ML estimates (not simulated directly)

KBiP2Se6 (R-3) (temp. 300 K) was studied in ML-r²SCAN+rVV10, where its monoisotopic lattice thermal conductivity equals 0.58 W/(m K).
Within ML-r²SCAN+U, Ga2Al6P2O17 (P2/c) (temp. 300 K) is found to have a monoisotopic lattice thermal conductivity of 16.1 W/(m K).
Within ML-DFT-r2SCAN, RbBa3BiO6 (R-3c) (at 300 K) is found to have a monoisotopic lattice thermal conductivity of 2.54 W/(m K).
Within ML-DFT-r2SCAN, HgCd8MgS10 (P-3m1) is found to have a Tr(κL)/3 of the isotopically pure material at 300 K (BTE, r2SCAN functional) of 1.88 W/(m K).
Ca2SrS3 (P-3m1) (temp. 300 K) was studied in ML-DFT-r2SCAN, where its monoisotopic lattice thermal conductivity equals 9.3 W/(m K).
MnMgBaS3 (Cmcm) (temp. 300 K) was studied in ML-DFT-r2SCAN, where its monoisotopic lattice thermal conductivity equals 1.71 W/(m K).
ordered Ge0.5Si0.5Se2 (R-3c) (temp. 300 K) was studied in ML-r²SCAN+rVV10, where its monoisotopic lattice thermal conductivity equals 2.18 W/(m K).
Sc2Ba3P4 (C2/c) was studied in ML-DFT-r2SCAN, where its Tr(κL)/3 of the isotopically pure material at 300 K (BTE, r2SCAN functional) equals 1.48 W/(m K).
Within ML-r²SCAN+rVV10, PbSnGeSe3 (P1) (at 300 K) is found to have a monoisotopic lattice thermal conductivity of 0.99 W/(m K).
BeS2C2N2 (P-4m2) (temp. 300 K) was studied in ML-r²SCAN+rVV10, where its monoisotopic lattice thermal conductivity equals 27.4 W/(m K).
La4N2Te3 (C2/m) (temperature: 300) was studied in ML-DFT-r2SCAN, where its Tr(κL)/3 of the isotopically pure material at 300 K (BTE, r2SCAN functional) equals 2.25 W/(m K).
Pb2O(SeO3) (P21/c) (at 300 K) was studied in ML-DFT-r2SCAN, where its monoisotopic lattice thermal conductivity equals 0.77 W/(m K).
Within ML-DFT-r2SCAN, Ga2S3 (P4/nbm) (at 300 K) is found to have a monoisotopic lattice thermal conductivity of 7.3 W/(m K).
Within ML-r²SCAN+U, NiCo2O3 (C2/c) (temp. 300 K) is found to have a monoisotopic lattice thermal conductivity of 15.3 W/(m K).
Within ML-r²SCAN+rVV10, SnRb2Te3 (Cmce) is found to have a Tr(κL)/3 of the isotopically pure material at 300 K (BTE, r2SCAN functional) of 0.42 W/(m K).
strontium ferrate(VI) (SrFeO4) (I41/amd) (temp. 300 K) was studied in ML-DFT-r2SCAN, where its monoisotopic lattice thermal conductivity equals 3.6 W/(m K).
Within ML-DFT-r2SCAN, YCaAsSe (R3m) (temperature: 300) is found to have a Tr(κL)/3 of the isotopically pure material at 300 K (BTE, r2SCAN functional) of 9.7 W/(m K).
Cs2Rb4Te12Mo9 (Pm-3m) was studied in ML-r²SCAN+rVV10, where its Tr(κL)/3 of the isotopically pure material at 300 K (BTE, r2SCAN functional) equals 0.52 W/(m K).
Within ML-r²SCAN+rVV10, PtOS (P21/m) (at 300 K) is found to have a monoisotopic lattice thermal conductivity of 77 W/(m K).
Within ML-DFT-r2SCAN, VGeO3 (P-6) (temp. 300 K) is found to have a monoisotopic lattice thermal conductivity of 21.9 W/(m K).
CdSiAg2SeS3 (Pmn21) (temp. 300 K) was studied in ML-DFT-r2SCAN, where its monoisotopic lattice thermal conductivity equals 0.58 W/(m K).
magnesium indium telluride (MgIn2Te4) (I-42m) (temp. 300 K) was studied in ML-r²SCAN+rVV10, where its monoisotopic lattice thermal conductivity equals 4.0 W/(m K).
Sn5Zr3O16 (Cmmm) (temperature: 300) was studied in ML-DFT-r2SCAN, where its Tr(κL)/3 of the isotopically pure material at 300 K (BTE, r2SCAN functional) equals 24.4 W/(m K).
Within ML-DFT-r2SCAN, NiScSb (F-43m) (temp. 300 K) is found to have a monoisotopic lattice thermal conductivity of 15.6 W/(m K).